Surrogate-model predictions:

Crystal; Symmetry; Case; Theory; Result
Pt2Si5; No. 166; -; ML-r²SCAN; lowest plasmon 20 eV
LiInPb2N2O2; Pna21; at 300 K; ML-r²SCAN; frequency below which heat is carried (50%) 36 cm-1